Machine-learning estimates, not calculations

Formula  Space group  System  Theory  Remark  Result
fluorite CaF2  -  C_Ca-Na_Ca complex  estimated HSE06  -  binding energy of the +3 complex 0.62 eV
HfO2  Pca21  -4 state of Mn(Hf) diffusing via V(Hf), polar orthorhombic  ML-r2SCAN  -  energy barrier for diffusion (excluding formation) 2.67 eV
silicon  -  Se_Si substitutional defect immediately neighbouring the Na interstitial  ML-predicted HSE06  -  binding energy (positive if they attract) (Se_Si(0) + Na_i(+1) + e⁻ → Se_Si–Na_i(0)) 0.57 eV
alpha-Al2O3  -  tellurium atom occupying an oxygen site next to an extra, interstitial oxygen atom  estimated HSE06  -  binding energy of the +1 complex 1.48 eV
wurtzite GaN  -  P on the N sublattice in the first coordination shell of the Fe interstitial  surrogate HSE06  -  neutral-state association energy 0.23 eV
wurtzite ZnO  -  boron atom occupying a zinc site paired with carbon replacing an oxygen atom  surrogate HSE06  -  binding energy (positive if they attract) (B_Zn(+1) + C_O(-1) → B_Zn–C_O(0)) 1.3 eV
4H-SiC  -  B at a site normally held by C with Na occupying one C site as its nearest neighbour  ML-predicted HSE06  shallow levels aren't counted  transition level above valence band (-2/-3) 2.8 eV
hexagonal La2O3  -  Mg on La's site next to N on O's site  ML-predicted HSE06  -  binding energy (positive if they attract) (Mg_La(-1) + N_O(-1) → Mg_La–N_O(-2)) -0.14 eV
fluorite-type CoSi2  -  interstitial He atom  ML-r2SCAN  -  rate-limiting migration barrier 0.52 eV
HfZrO4  -  Ta interstitial carrying total charge +3, ordered ferroelectric  ML-estimated r2SCAN  -  energy barrier for diffusion (excluding formation) 2.28 eV
ZrO2  P42/nmc  Ta migration by the interstitial mechanism, tetragonal, charge +3  ML-r2SCAN  -  diffusion barrier 2.32 eV
diamond-cubic Ge  Fd-3m  interstitial Cr next to interstitial O  ML-predicted HSE06  shallow levels aren't counted  E_C − ε(+1/0) 0.06 eV